Neither calculated nor measured, every value below is a machine-learned model's estimate of what the named method would find. Some random noise has been added.

Entry for Zn on the Si sublattice at the junction of Ti3Ga and Si(111) (remark: an idealized interface): ML-estimated r2SCAN interface segregation energy (lowest-energy interface site minus semiconductor bulk site) = about -1.50 eV.
Going by ML-estimated r2SCAN, the energy of segregation (dopant at the optimal interface site minus dopant in the semiconductor) for Sn on a host lattice site at the buried interface of Mo-covered Ge(111) (remark: an idealized interface) should be about -0.2 eV.
The segregation energy per atom (most stable interface position minus a position inside the semiconductor) obtained with ML-estimated r2SCAN for one F atom in an interstitial position placed at the amorphous Al2O3-on-Si(001) interface (remark: an idealized interface; a learned potential made the glass) is -2.7 eV.
The short answer is that the ML-estimated r2SCAN segregation energy for one Nb atom in an interstitial position placed at the NiGe (MnP type)-on-Si(001) interface (remark: an idealized interface) is -2.3 eV.
The interfacial segregation energy obtained with ML-estimated r2SCAN for an extra F atom between lattice sites at the buried interface of Ba-covered Si(001) (remark: an idealized interface) is -4.5 eV.
For one As atom in place of a host Si atom located at the Si(001)/Al (fcc) boundary (remark: an idealized interface), the ML-estimated r2SCAN interface segregation energy (referenced to the dopant inside the semiconductor, negative if the best interface site attracts it) is -1.3 eV.
